These calculated values have been blurred a little, so none is exact

monoclinic HfO2, one Nb atom in place of a host Hf atom and a single F interstitial side by side; approximate HSE06 (remark: Nb_Hf–F_i can rearrange into a lower defect; the host may rearrange around F_i(0); F_i can rearrange into a lower defect); pair binding energy at total charge +1: 0.1 eV
wurtzite GaN [P63mc], vacancy left by a missing Ga atom next to a single Mn atom replacing Ga; approximate HSE06; defect-pair binding energy for Mn_Ga(+1) + v_Ga(0) → Mn_Ga–v_Ga(+1): 1.19 eV
2H-AlN, complex of calcium replacing an aluminum atom and an yttrium atom occupying an aluminum site; approximate HSE06; neutral-state association energy: -0.56 eV
β-Si3N4, C_N-V_N complex; approximate HSE06; charge-neutral pair binding energy: 1.86 eV
silicon, 1NN complex of a vacancy left by a missing Si atom with substitutional S on the Si site; approximate HSE06; binding energy (positive if they attract) (Fermi level at the valence band's top): 1.72 eV
α-Al2O3, nearest-neighbor pair of a vacant Al site and Ca replacing an Al atom; approximate HSE06 (remark: Ca_Al–v_Al(+3) can rearrange into a lower defect; the host may rearrange around Ca_Al–v_Al(+3); Ca_Al–v_Al can rearrange into a lower defect; v_Al(+3) can rearrange into a lower defect; the host may rearrange around v_Al(+3); v_Al can rearrange into a lower defect); complex binding energy with E_F at the valence band's top: 0.02 eV
HfZrO4 [Pc], aluminum substituting for zirconium paired with a V_O vacancy, an ordered alloy; approximate HSE06; energy lowering upon pairing, Al_Zr(-1) + v_O(0) → Al_Zr–v_O(-1): 0.54 eV
β-Ga2O3 [C2/m], Zn-on-Ga substitution in the first coordination shell of Sn at a site normally held by Ga; approximate HSE06; complex binding energy for total charge +2: -0.51 eV
alpha-quartz SiO2, Al_Si-N_O complex; approximate HSE06; E_B (neutral): 1.41 eV
baddeleyite (ZrO2), F at a site normally held by O next to the Hf_Zr substitutional defect; approximate HSE06; binding energy associated with F_O(0) + Hf_Zr(0) → F_O–Hf_Zr(0): 0.15 eV
wurtzite ZnO, Ga atom occupying a Zn site paired with substitutional Mg on the Zn sublattice; approximate HSE06; energy lowering upon pairing, Ga_Zn(+1) + Mg_Zn(0) → Ga_Zn–Mg_Zn(+1): -0.06 eV
zinc-blende GaAs, 1NN complex of N on the As sublattice with the Ga_As substitutional defect; approximate HSE06; energy released by the reaction Ga_As(+1) + N_As(0) → Ga_As–N_As(+1): -0.03 eV
4H-SiC, Ga_Si substitutional defect adjacent to P substituting for Si; approximate HSE06; binding energy, neutral complex from neutral partners: 3.51 eV
Ge-I, O at an interstitial site directly beside a vacant Ge site; approximate HSE06; binding energy evaluated at the conduction band's bottom: 0.94 eV
diamond, Al at a C site paired with As at a C site; approximate HSE06; binding energy (positive if they attract) (between neutral defects): 3.74 eV